Q: What does ML-r2SCAN meta-GGA give for Hf₅Sc₂TiN₇ (Cm)?
A: The resistivity ρ at 300 K is 28.8 micro-ohm cm.

Task: estimate the ML-DFT (PBEsol) result for ScRuW₄ (C2/c).
Answer: resistivity ρ at 300 K 33.1 micro-ohm cm

Task: estimate the ML-DFT (PBEsol) result for TiVSnC (P6₃mc).
Answer: resistivity ρ at 300 K 20.2 micro-ohm cm

Q: What does ML-r2SCAN meta-GGA give for Ac₂Pt₅ (Pmmn)?
A: The resistivity ρ at 300 K is 46.2 micro-ohm cm.